Machine-learning estimates, not calculations

ML-predicted r2SCAN+rVV10 predicts that P-62m TaN(10-10) on Pm-3m NbO(100) has a work of separation of 4.19 J/m².
ML-predicted r2SCAN+rVV10 predicts that Fm-3m LaSb(100) on an I41/amd Mo2N(001) substrate has a work of separation of 1.73 J/m².
ML-predicted r2SCAN+rVV10 gives B-terminated aluminium diboride-structured ScB2(11−21) with a CuPd(110) overlayer (remark: this method has passed no lab check, and failed one on pairs that react) a work of separation of 4 J/m².
ML-predicted r2SCAN+rVV10 predicts that P6/mmm ScB2(11-20) on P4/mmm FePt(001) has a work of separation of 4.2 J/m².